Estimates from a network trained on simulations for real and hypothetical materials (not calculations):

Crystal, Space group, Case, Functional, Remark, Result
monoclinic ordered K0.5Li1.5Al2Se3, "C2/m, No. 12", H interstitial (H(i)), "ML-r2SCAN+rVV10, against HSE06's band edges", -, depth ΔE of the deepest defect level from the closer of Ec and Ev 1.13 eV
Al3Sc(111) coating on Y-terminated YB2(0001), -, -, ML-r2SCAN+rVV10, this method failed a lab check, angle of contact 51 °
tetragonal V7GaCr16, "I4/mmm, No. 139", -, ML-DFT (r2SCAN), -, E_coh 3.80 eV atom⁻¹
trigonal CeLiCsCl6, "P-31c, No. 163", -, ML-r2SCAN+rVV10 shifted to the HSE06 gap, -, ordinary refractive index at 589 nm 1.76
NbO2(100) (I41/a)/NdNbO4(010) (C2/c) junction, -, -, ML-r2SCAN+rVV10, -, interfacial dipole 0.23 eV
orthorhombic PdBaNa, "Pnma, No. 62", -, ML-DFT (r2SCAN), -, V/N 30.3 Å^3/atom
tetragonal Cu5Y3Si2, "P4/mbm, No. 127", -, ML-DFT (r2SCAN), -, ε2^inter(1.25 eV) 23.2
hexagonal SnMgRb2, "P63/mmc, No. 194", -, ML-DFT (r2SCAN), -, vibrational Helmholtz free energy at 298 K -73 meV atom⁻¹
rhombohedral C3H18Nb3Na3O9S3, "R-3, No. 148", -, ML-r2SCAN+rVV10 shifted to the HSE06 gap, -, refractive index n in the crystallographic c direction at λ = 589 nm 1.94
Nb12Ga3Sb, Pmmm, -, ML-DFT (r2SCAN), -, lowest plasmon frequency 19.6 eV
cubic InAgLa2, "Fm-3m, No. 225", -, ML-DFT (r2SCAN), -, daylight transmittance of a 10 nm film 25.9 %
orthorhombic CuLaSrSe3, "Pnma, No. 62", -, ML-DFT (r2SCAN), -, Debye temperature from the mean phonon frequency 232 K
Li4Y3BiF16, P-4, -, ML-r2SCAN shifted to the HSE06 gap, -, estimated absorption edge offset above Eg 0.065 eV
orthorhombic TaAu3Te2Se2, "Cmm2, No. 35", -, ML-r2SCAN+rVV10 shifted to the HSE06 gap, -, energy at which direct absorption first reaches 1 per micrometre 1.91 eV
rhombohedral CoMn4O6, "R-3c, No. 167", -, ML-DFT (r2SCAN), -, D_calc 5.28 g/cm^3
SbAs2Se6F, C2/c, -, ML-hybrid DFT (HSE06), -, Δn 0.661